Machine-learning estimates, not calculations

Ccce AuSn4(010) on P213 RuSi(100) by surrogate r2SCAN+rVV10 (remark: this method failed a lab check: work of separation) → work of separation W_sep 2.24 J m-2
R-3m SrCN2(01-12) on Pbca PdSe2(001) by surrogate r2SCAN+rVV10 → work of separation W_sep 0.42 J m-2
Pm-3m TaIr3(111) on P4mm BaTiO3(100) by surrogate r2SCAN+rVV10 (remark: this method failed a lab check: work of separation) → work of separation W_sep 2.09 J m-2
rhombohedral PdCoO2(01-15)/cubic Rb2TeCl6(100) by surrogate r2SCAN+rVV10 (remark: this method failed a lab check: work of separation) → work of separation W_sep 0.59 J m-2
hexagonal Tc(10-10)/TiSi2(010) [Fddd] by surrogate r2SCAN+rVV10 → work of separation W_sep 4.25 J m-2
Pt(111) on Ta3N5(011) (pseudobrookite structure) by surrogate r2SCAN+rVV10 (remark: this method failed its lab check) → work of separation W_sep 1.88 J m-2
rhombohedral PdCoO2(0001)/wurtz-kesterite Ag2ZnSiS4(010) by surrogate r2SCAN+rVV10 (remark: this method failed a lab check: work of separation) → work of separation W_sep 2.21 J m-2
tetragonal Ti2N(110)/bcc Na(100) by surrogate r2SCAN+rVV10 → work of separation W_sep 1.11 J m-2
rutile RuO2(101)/CaCu5-type ThIr5(0001) by surrogate r2SCAN+rVV10 → work of separation W_sep 3.51 J m-2
orthorhombic PtGe(001)/orthorhombic Co2Si(101) by surrogate r2SCAN+rVV10 → work of separation W_sep 3.46 J m-2
cubic Nb3Sn(110)/orthorhombic Na2PtO2(011) by surrogate r2SCAN+rVV10 (remark: this method failed a lab check: work of separation) → work of separation W_sep 1.6 J m-2
Sn(100) on Al2O3(11−20) (corundum structure) by surrogate r2SCAN+rVV10 (remark: this method failed a lab check: a work of adhesion's change between two substrates) → work of separation W_sep 0.57 J m-2
cubic Li3Sb(111)/cubic InSb(111)A by surrogate r2SCAN+rVV10 → work of separation W_sep 1.06 J m-2
Sn(100) on top of Ru-terminated caesium chloride-type RuSi(111) by surrogate r2SCAN+rVV10 (remark: this method has passed no lab check, and failed one on pairs that react) → work of separation W_sep 2.59 J m-2
bcc Li(100)/fcc Al(111) by surrogate r2SCAN+rVV10 → work of separation W_sep 1.29 J m-2
tetragonal W5Si3(100)/B2 VTc(100) by surrogate r2SCAN+rVV10 → work of separation W_sep 3.97 J m-2
hexagonal NiSb(10-11)/hexagonal NiAs(10-10) by surrogate r2SCAN+rVV10 → work of separation W_sep 2 J m-2
cubic LaRu2(110)/cubic ZrRh3(110) by surrogate r2SCAN+rVV10 → work of separation W_sep 4.57 J m-2
CsCl-type NdCd(100)/cubic LaMg(100) by surrogate r2SCAN+rVV10 → work of separation W_sep 2.09 J m-2
hexagonal MoN(10-11)/bcc W(110) by surrogate r2SCAN+rVV10 → work of separation W_sep 5.24 J m-2
P63/mmc VP(10-10) on F-43m GaSb(110) by surrogate r2SCAN+rVV10 (remark: this method failed a lab check: work of separation) → work of separation W_sep 1.3 J m-2
cubic ErSb(100)/L10 NbIr(101) by surrogate r2SCAN+rVV10 → work of separation W_sep 2.44 J m-2
rhombohedral Pd20Te7(01-12)/tetragonal V3B2(110) by surrogate r2SCAN+rVV10 → work of separation W_sep 4.26 J m-2
Fm-3m Li2Te(111) on P-4m2 AlInP2(001) [zincblende (100)] by surrogate r2SCAN+rVV10 → work of separation W_sep 0.71 J m-2
Pm-3m Ti3AlC(100) on Cmcm InPO4(112) by surrogate r2SCAN+rVV10 (remark: this method failed a lab check: work of separation) → work of separation W_sep 2.28 J m-2
rhombohedral KLuS2(10-11)/trigonal Sm2O2S(01-11) by surrogate r2SCAN+rVV10 → work of separation W_sep 0.75 J m-2
pyrochlore Bi2Ir2O7(100)/marcasite-type CuSe2(010) by surrogate r2SCAN+rVV10 → work of separation W_sep 0.69 J m-2
hexagonal ScB2(11-20)/orthorhombic BaI2(100) by surrogate r2SCAN+rVV10 (remark: this method failed a lab check: work of separation) → work of separation W_sep 0.55 J m-2